A fitted model's guesses for known or invented materials.

We ran ML-r2SCANh on CdMgTeSe (space group #24) (remark: without LO-TO splitting) and found that its highest zone-center phonon frequency is 274 cm-1.

When the (221) surface of Mn3LiGe2Sb6 (space group #12) is calculated with ML-r²SCAN, the surface energy is 0.5 J/m2.